# Approximate values from a learned model (not calculations)

Mg-Hf-Co compound Mg2HfCo9 in R-3m
functional: ML-r²SCAN
ΔE_f: 0.0 eV atom⁻¹

BaCaO2 (barium calcium oxide) in Pnma, Y_{Ca}, in the growth that favours it most
functional: ML-r2SCAN with HSE06 band edges
remark: further charges may be stable
formation energy ΔE_f with the Fermi level at the center of the bandgap: -1.3 eV

monoclinic PbTi3O7(001) on bcc Li(110)
functional: ML-r2SCAN+rVV10
remark: this method failed a lab check
ideal work of separation (W_sep): 2.5 J m-2

Ca3Ta2O8 (calcium tantalum oxide) in C2/c
functional: ML-r²SCAN
κ_L (avg., isotopically pure, 300 K, r2SCAN-BTE): 3.0 W m-1 K-1

ThZr9N9 in P-1, (101) surface
functional: ML-RPBE
RPBE-calculated nitrogen adsorption energy ΔE_N*: -2.0 eV

PrAl3(YO3)4 in C2
functional: ML-r²SCAN
hole effective mass m_h*: 2.6 m_0

GeS3(20-1) surface in C2
functional: ML-r2SCAN+rVV10
ionisation energy: 6.2 eV

In2GeSe in I-42d, Mg_{In}, in the growth that favours it most
functional: ML-r2SCAN+rVV10 with HSE06 band edges
remark: further charges may be stable
formation energy ΔE_f with the Fermi level at the center of the bandgap: 1.6 eV